Surrogate-model predictions

## MgCu2-type HfMo<sub>2</sub>(111) on a tetragonal AgAlSe<sub>2</sub>(101) substrate
estimated r2SCAN+rVV10 results
remark: this method failed a lab check: work of separation
interface separation energy: 2.43 J/m²

## P63/mmc Tb(0001) on Fm-3m Na2S(110)
estimated r2SCAN+rVV10 results
remark: this method failed a lab check: work of separation
interface separation energy: 0.98 J/m²

## cubic TiC(100) on a full-Heusler Co<sub>2</sub>MnSn(100) substrate
estimated r2SCAN+rVV10 results
interface separation energy: 4.75 J/m²

## monoclinic MoO<sub>2</sub>(100) on a CsCl-type HoRh(110) substrate
estimated r2SCAN+rVV10 results
interface separation energy: 2.45 J/m²

## tetragonal TaMoN(001) on a tetragonal CaO<sub>2</sub>(001) substrate
estimated r2SCAN+rVV10 results
remark: this method failed a lab check: work of separation
interface separation energy: 0.96 J/m²

## face-centered cubic Rh(100) on an antifluorite Ir<sub>2</sub>P(100) substrate
estimated r2SCAN+rVV10 results
interface separation energy: 6.03 J/m²

## orthorhombic Cu<sub>3</sub>Sn(001) on a B1 TbTe(100) substrate
estimated r2SCAN+rVV10 results
interface separation energy: 1.1 J/m²

## hexagonal ZrNi<sub>3</sub>(0001) on a hexagonal LiO(10-10) substrate
estimated r2SCAN+rVV10 results
remark: this method failed a lab check: work of separation
interface separation energy: 1.09 J/m²

## I-42d CuBS2(110) on Fm-3m NaH(100)
estimated r2SCAN+rVV10 results
interface separation energy: 0.34 J/m²

## CsCl-type HoMg(110) on an orthorhombic TiSi(001) substrate
estimated r2SCAN+rVV10 results
interface separation energy: 2.45 J/m²

## orthorhombic SrSnO<sub>3</sub>(101) on a cubic SrO(100) substrate
estimated r2SCAN+rVV10 results
interface separation energy: 1.21 J/m²

## F-43m AlAs(110) on I-42d CuAlS2(101)
estimated r2SCAN+rVV10 results
interface separation energy: 0.96 J/m²

## orthorhombic HfSi(210) on a cubic AuZn(100) substrate
estimated r2SCAN+rVV10 results
interface separation energy: 2.25 J/m²

## I4/mmm VNi3(001) on F-43m GaN(110)
estimated r2SCAN+rVV10 results
remark: this method failed a lab check: work of separation
interface separation energy: 3.29 J/m²

## Fm-3m Ir(110) on Cmcm LaRh(001)
estimated r2SCAN+rVV10 results
interface separation energy: 3.96 J/m²

## Cmc21 MoP2(010) on R-3 CaMgC2O6(10-14)
estimated r2SCAN+rVV10 results
remark: this method failed a lab check: work of separation
interface separation energy: 0.32 J/m²

## Pnma Ru4Si3(010) on P63/mmc Ti(0001)
estimated r2SCAN+rVV10 results
interface separation energy: 5.14 J/m²

## monoclinic NbAs<sub>2</sub>(001) on a cubic Si(111) substrate
estimated r2SCAN+rVV10 results
remark: this method failed a lab check: work of separation
interface separation energy: 2.71 J/m²

## orthorhombic MgTe<sub>2</sub>O<sub>5</sub>(001) on a cubic Xe(110) substrate
estimated r2SCAN+rVV10 results
interface separation energy: 0.17 J/m²

## cubic LaPt<sub>2</sub>(110) on an orthorhombic CaZrO<sub>3</sub>(100) substrate
estimated r2SCAN+rVV10 results
remark: this method failed a lab check: work of separation
interface separation energy: 1.77 J/m²

## Sr(111)/Nb<sub>2</sub>C(0001) (anti-CdI2 type)
estimated r2SCAN+rVV10 results
remark: this method has passed no lab check, and failed one on pairs that react
work of interfacial separation per unit area: 2 J/m²

## P-AuBr(001) on an anti-K2NiF4-type Ca<sub>4</sub>Bi<sub>2</sub>O(001) substrate
estimated r2SCAN+rVV10 results
interface separation energy: 0.35 J/m²

## Im-3m W(111) on R-3m Sr2NBr(10-14)
estimated r2SCAN+rVV10 results
remark: this method failed a lab check: work of separation
interface separation energy: 1.93 J/m²

## P-3m1 SrMg2Sb2(0001) on R-3m MgB9N(0001)
estimated r2SCAN+rVV10 results
interface separation energy: 1.01 J/m²